Values estimated by a neural network for known or invented materials (not calculations).

[ML-DFT-r2SCAN] La3AuAl3Ge2 (Aea2, No. 41): interband ε2 (3 eV) = 16.6
[ML-r2SCAN+rVV10 with HSE06 band edges] P-3m1 HfTe2(0001) on F-43m CdSe(100) (remark: this method failed a lab check): hole barrier = 0.47 eV
[ML-DFT-r2SCAN] Rh6AuSb2 (C2/m, No. 12): interband ε2 (0.75 eV) = 63
[ML-DFT-r2SCAN] Ti2Zn2In (P4/m, No. 83): elastic constant (C33) = 165 GPa
[ML-DFT-r2SCAN] La5Mg20Cu3Ir2 (Pm-3m, No. 221): cohesive energy = 2.83 eV/atom
[ML-DFT-r2SCAN] Y3MnInS7 (P63), at 300 K: lattice thermal conductivity (c) = 1.67 W/(m K)
[ML-DFT-r2SCAN] HfCu4Zn5 (P4/mmm, No. 123) (remark: probably metallic, and in good metals electrons carry most of the heat): minimum lattice thermal conductivity = 0.89 W/(m K)
[ML-r2SCAN + SOC] KAlBr4 (I4/mcm): conduction spin splitting = 0.0 meV